Machine-learning estimates, not calculations

| formula | theory | remark | ideal work of separation [J m-2] |
|---|---|---|---|
| YAlO₃(110) (Pnma) grown on AlGaN₂(010) (Pmc2₁) [wurtzite (10-10)] | estimated r2SCAN+rVV10 | - | 1.8 |
| ScPt(111) (Pm3̄m) grown on Pd(111) (Fm3̄m) | estimated r2SCAN+rVV10 | - | 3.76 |
| ZrIr₃(111) (Pm3̄m) grown on MgB₂(0001) (P6/mmm) | estimated r2SCAN+rVV10 | - | 5.32 |
| CaS(100) (Fm3̄m) grown on CuBr(110) (F4̄3m) | estimated r2SCAN+rVV10 | - | 0.39 |
| K₂Te(111) (Fm3̄m) grown on SiO₂(101) (I4̄2d) | estimated r2SCAN+rVV10 | - | 0.75 |
| Im-3m W(111) on Fm-3m ZrB12(111) | estimated r2SCAN+rVV10 | - | 5.58 |
| P4/mbm V3B2(100) on Im-3m W(100) | estimated r2SCAN+rVV10 | - | 5.95 |
| Pm-3n Mo3Ga(110) on C2/m NbSb2(001) | estimated r2SCAN+rVV10 | - | 3.94 |
| YCrO₃(001) (Pnma) grown on Ba₃V₂O₈(011̄2) (R3̄m) | estimated r2SCAN+rVV10 | - | 1.52 |
| LiGa(110) (Fd3̄m) grown on CaF₂(110) (Fm3̄m) | estimated r2SCAN+rVV10 | this method failed a lab check: work of separation | 0.77 |
| Ni₃C(112̄3) (R3̄c) grown on Li₂PdO₂(001) (Immm) | estimated r2SCAN+rVV10 | this method failed a lab check: work of separation | 1.14 |
| TiAl(101) (P4/mmm) grown on ThNi₂(0001) (P6/mmm) | estimated r2SCAN+rVV10 | - | 4.07 |
| ThNi₂(101̄0) (P6/mmm) grown on LiO(101̄0) (P6₃/mmc) | estimated r2SCAN+rVV10 | this method failed a lab check: work of separation | 3.65 |
| Pd₃S(111) (Cmcm) grown on CsBr(110) (Pm3̄m) | estimated r2SCAN+rVV10 | this method failed a lab check: work of separation | 0.67 |
| Co₂FeAl(111) (Fm3̄m) grown on VIr₃(111) (Pm3̄m) | estimated r2SCAN+rVV10 | - | 4.62 |
| ZrSi₂(010) (Cmcm) grown on Cu₆Sn₅(001) (C2/c) | estimated r2SCAN+rVV10 | - | 2.56 |
| Na(110) (Im3̄m) grown on V₃Si(100) (Pm3̄n) | estimated r2SCAN+rVV10 | - | 1.41 |
| HfSiS(001) (P4/nmm) grown on ZnAs₂(100) (P2₁/c) | estimated r2SCAN+rVV10 | this method failed a lab check: work of separation | 0.31 |
| I4/mmm Gd2BiO2(103) on Fm-3m NbC(100) | estimated r2SCAN+rVV10 | - | 1.48 |
| P4/mmm NbRu(111) on Cmcm ScGe(010) | estimated r2SCAN+rVV10 | - | 3.5 |
| NbN(101̄1) (P6̄m2) grown on AgCu₂PS₄(010) (Pmn2₁) | estimated r2SCAN+rVV10 | this method failed a lab check: work of separation | 2.43 |
| Rh(001) deposited on SrHfO₃(001) | estimated r2SCAN+rVV10 | this method failed a lab check: a work of adhesion's change between two substrates | 1.69 |
| P63/mmc Ti(10-10) on Pnnm OsSb2(010) | estimated r2SCAN+rVV10 | this method failed a lab check: work of separation | 3.34 |
| Cmcm FeAl6(100) on Cmcm NbB(001) | estimated r2SCAN+rVV10 | - | 3.85 |
| V(110) on YSi(111) (CrB structure) | estimated r2SCAN+rVV10 | this method has passed no lab check, and failed one on pairs that react | 3.02 |
| P-3m1 La2O2S(01-11) on R-3m NaErS2(10-14) | estimated r2SCAN+rVV10 | - | 1.06 |
| Mg(0001) on TiSi2(001) (C54 structure) | estimated r2SCAN+rVV10 | this method has passed no lab check, and failed one on pairs that react | 1.69 |
| TbTe(100) (Fm3̄m) grown on KCl(100) (Fm3̄m) | estimated r2SCAN+rVV10 | this method failed a lab check: work of separation | 0.45 |
| Pt(100) (Fm3̄m) grown on Rh₂P(110) (Fm3̄m) | estimated r2SCAN+rVV10 | - | 3.92 |
| HfMo₂(110) (Fd3̄m) grown on YAg(110) (Pm3̄m) | estimated r2SCAN+rVV10 | - | 3.4 |
| Tm₂O₂S(0001) (P3̄m1) grown on SrGeO₃(101̄) (C2/c) | estimated r2SCAN+rVV10 | - | 0.79 |
| TaSi₂(0001) (P6₄22) grown on ZnGeO₃(0001) (R3̄) | estimated r2SCAN+rVV10 | this method failed a lab check: work of separation | 1.51 |